Values estimated by a neural network (not first-principles results).

With ML-r2SCAN with HSE06 band edges, we obtain for Er3Si5 on BP(001) (remark: this method failed a lab check; 4f levels left out) an n-SBH of 0.93 eV.